Estimates only: a machine-learned model predicted what each named method would give, and no value below is a calculation or measurement. Some random noise has been added.

With ML-HSE06, the binding energy of the complex (neutral defects, energy released on pairing) for the Ru interstitial paired with the W interstitial in zinc-blende ZnS is 2.7 eV.
We report the ML-HSE06 interstitial detachment energy (cost of moving the added interstitial far from the cluster, all species neutral) for diamond cubic Si (Fd-3m) containing a single Co interstitial attached to a monovacancy with four S substituted in its first shell as 0.6 eV.
Going by ML-r2SCAN+rVV10, the film-substrate work of separation (including relaxation, with the impurity remaining on the surface where it is more stable) for tetragonal zirconia-structured HfO2(101) covered first with F at 4.5 atoms per nm² and then with Pt(111) (remark: this method failed a lab check: a work of adhesion's change between two substrates) should be 1.7 J/m^2.
The ML-r2SCAN prediction for the segregation energy per dopant atom of S at a site normally held by Si at the junction of Pd5B2 and Si(111) (remark: an idealized interface) is -1.7 eV.
For one Ge atom in place of a host Si atom at the interface that Si(110) forms with NbGe2 (remark: an idealized interface), we find the ML-r2SCAN interface segregation energy (referenced to the dopant inside the semiconductor, negative if the best interface site attracts it) to be about 0.1 eV.
In the ML-r2SCAN+rVV10 description of Ru(0001) deposited over a sheet density of 9.9e14 S atoms per cm² on Nb2O5(111) (remark: this method failed a lab check: a work of adhesion's change between two substrates), the separation energy per unit area (after relaxation, impurity kept on the side that minimizes the energy) is 0.5 J/m^2.
Going by ML-r2SCAN, the dopant segregation energy (positive if the dopant prefers the semiconductor interior to every interface site) for interstitial Co at the interface that Si(111) forms with V3Pt (remark: an idealized interface) should be -1.7 eV.
